Machine-learning estimates, not calculations

compound & space group & system & functional & remark & result \\
\hline
α-Al2O3 & - & iron in place of one aluminum atom paired with silicon in place of one oxygen atom & surrogate HSE06 & shallow levels aren't counted & transition level above valence band (0/-1) 4.09 eV \\
wurtzite GaN & - & F_N-C_i complex & ML-estimated HSE06 & - & pair binding energy at total charge 0 2.46 eV \\
zinc-blende GaAs & - & S-on-As substitution next to Cd on the Ga sublattice & ML-HSE06 & - & binding energy associated with Cd_Ga(-1) + S_As(+1) → Cd_Ga–S_As(0) 0.65 eV \\
HfZrO4 & Pc & substitutional Al on the Hf site and one W atom in place of a host Hf atom side by side, an ordered alloy & surrogate HSE06 & - & charge-conserving binding energy for Al_Hf(-1) + W_Hf(+2) → Al_Hf–W_Hf(+1) 0.68 eV \\